Machine-learning estimates for materials that may not exist (not first-principles results)

ML-DFT-r2SCAN run on RbBiTeS2O10 (space group Pm) finished: predicted minimum direct band gap = 4.33 eV
ML-DFT-r2SCAN run on monoclinic Al5 Pt1 (space group Cm) finished: density = 5.67 g/cm^3